Learned estimates of DFT results for materials that may not exist (not calculations)

cubic Laves phase ZrW2 (111) contact to pyrochlore La2Zr2O7 (110) by ML-r2SCAN+rVV10 with HSE06 band edges (remark: this method failed a lab check) -> n-type Schottky barrier height 1.5 eV
NaTl-type LiGa (100) contact to orthorhombic K2PtS2 (011), lattice match 2 by ML-r2SCAN+rVV10 with HSE06 band edges (remark: this method failed a lab check) -> n-type Schottky barrier height 0.7 eV
cubic V3Sb (111) contact to cubic Cu3TaSe4 (110) by ML-r2SCAN+rVV10 with HSE06 band edges (remark: this method failed a lab check) -> n-type Schottky barrier height 1.0 eV
hexagonal Nb5N6 (10-12) contact to anti-bixbyite Mg3P2 (110) by ML-r2SCAN+rVV10 with HSE06 band edges (remark: this method failed a lab check) -> n-type Schottky barrier height 0.3 eV
orthorhombic Ag3Sn (001) contact to trigonal Si3N4 (10-10) by ML-r2SCAN+rVV10 with HSE06 band edges (remark: this method failed a lab check) -> n-type Schottky barrier height 4.3 eV
tetragonal Sr2Nb5O9 (001) contact to rhombohedral CaCN2 (01-12) by ML-r2SCAN+rVV10 with HSE06 band edges (remark: this method failed a lab check) -> n-type Schottky barrier height 1.9 eV
trigonal Co2AlSi2 (11-20) contact to rock-salt TbN (100) by ML-r2SCAN+rVV10 with HSE06 band edges (remark: this method failed a lab check; 4f levels left out) -> n-type Schottky barrier height -0.2 eV
orthorhombic FeAl3Si2 (001) contact to tetragonal CuGaTe2 (110) by ML-r2SCAN+rVV10 with HSE06 band edges (remark: this method failed a lab check) -> n-type Schottky barrier height 0.7 eV
cubic TbHg (110) contact to rhombohedral RbTmS2 (0001) by ML-r2SCAN+rVV10 with HSE06 band edges (remark: this method failed a lab check; 4f levels left out) -> n-type Schottky barrier height 2.9 eV
Pm-3m SrMg(110) on Pm-3m ScF3(100) by ML-r2SCAN+rVV10 with HSE06 band edges (remark: this method failed a lab check) -> n-type Schottky barrier height 0.9 eV
fcc Rh (111) contact to orthorhombic SiSe2 (110), lattice match 4 by ML-r2SCAN+rVV10 with HSE06 band edges (remark: this method failed a lab check) -> n-type Schottky barrier height 0.7 eV
β-MoTe2 (001) contact to hexagonal LiO (11-20) by ML-r2SCAN+rVV10 with HSE06 band edges (remark: this method failed a lab check) -> n-type Schottky barrier height 2.5 eV
tetragonal TiAl3 (001) contact to α-SnWO4 (010) by ML-r2SCAN+rVV10 with HSE06 band edges (remark: this method failed a lab check) -> n-type Schottky barrier height 0.1 eV
NaCl-type TbTe (100) contact to orthorhombic Tl2BeF4 (001) by ML-r2SCAN+rVV10 with HSE06 band edges (remark: this method failed a lab check; 4f levels left out) -> n-type Schottky barrier height 0.9 eV
tetragonal NbP (001) contact to cubic CaSe (100), lattice match 2 by ML-r2SCAN+rVV10 with HSE06 band edges (remark: this method failed a lab check) -> n-type Schottky barrier height 0.4 eV
CsCl-type NdCd (110) contact to rhombohedral AgScO2 (0001) by ML-r2SCAN+rVV10 with HSE06 band edges (remark: this method failed a lab check; 4f levels left out) -> n-type Schottky barrier height 0.8 eV
rutile IrO2 (100) contact to chalcopyrite AgAlTe2 (110) by ML-r2SCAN+rVV10 with HSE06 band edges (remark: this method failed a lab check) -> n-type Schottky barrier height 1.5 eV
orthorhombic Pd2B (101) contact to corundum-type Mg4Nb2O9 (0001) by ML-r2SCAN+rVV10 with HSE06 band edges (remark: this method failed a lab check) -> n-type Schottky barrier height 2.7 eV
hexagonal NbB2 (0001) contact to rhombohedral LaAlO3 (0001) by ML-r2SCAN+rVV10 with HSE06 band edges (remark: this method failed a lab check) -> n-type Schottky barrier height 1.2 eV
Fm-3m Rh2P(111) on P63/m Ca5P3O12F(0001) by ML-r2SCAN+rVV10 with HSE06 band edges (remark: this method failed a lab check) -> n-type Schottky barrier height 4.0 eV
Fm-3m NbC(100) on P3121 AlAsO4(01-12) by ML-r2SCAN+rVV10 with HSE06 band edges (remark: this method failed a lab check) -> n-type Schottky barrier height 1.6 eV
Fm-3m Au(111) on Pnma BaZnO2(001) by ML-r2SCAN+rVV10 with HSE06 band edges (remark: this method failed a lab check) -> n-type Schottky barrier height 1.6 eV
P4/mmm MnPt(110) on P4/nmm PrOBr(001) by ML-r2SCAN+rVV10 with HSE06 band edges (remark: this method failed a lab check; 4f levels left out) -> n-type Schottky barrier height 1.8 eV
marcasite-type NiSb2 (101) contact to cubic AgBr (100) by ML-r2SCAN+rVV10 with HSE06 band edges (remark: this method failed a lab check) -> n-type Schottky barrier height 1.2 eV
monoclinic TaSb2 (20-1) contact to rhombohedral In5Cl9 (01-12) by ML-r2SCAN+rVV10 with HSE06 band edges (remark: this method failed a lab check) -> n-type Schottky barrier height 1.3 eV
tetragonal Fe2B (001) contact to cubic CdS (110) by ML-r2SCAN+rVV10 with HSE06 band edges (remark: this method failed a lab check) -> n-type Schottky barrier height -0.1 eV
P63/mmc La(0001) on R-3m CuRhO2(01-12) by ML-r2SCAN+rVV10 with HSE06 band edges (remark: this method failed a lab check) -> n-type Schottky barrier height 1.0 eV
Pm-3m HoHg(110) on Pnma LaGaO3(100) by ML-r2SCAN+rVV10 with HSE06 band edges (remark: this method failed a lab check; 4f levels left out) -> n-type Schottky barrier height 1.2 eV
hexagonal Ta2GaC (0001) contact to rock-salt LiF (100) by ML-r2SCAN+rVV10 with HSE06 band edges (remark: this method failed a lab check) -> n-type Schottky barrier height 5.1 eV
CsCl-type HoHg (100) contact to rhombohedral NaTmS2 (10-11) by ML-r2SCAN+rVV10 with HSE06 band edges (remark: this method failed a lab check; 4f levels left out) -> n-type Schottky barrier height 0.2 eV
cubic RuAl (100) contact to tetragonal AgGaS2 (101) by ML-r2SCAN+rVV10 with HSE06 band edges (remark: this method failed a lab check) -> n-type Schottky barrier height 0.9 eV
I4/mcm Zr2Ni(110) on P63mc CdBr2(0001) [4H polytype] by ML-r2SCAN+rVV10 with HSE06 band edges (remark: this method failed a lab check) -> n-type Schottky barrier height 0.3 eV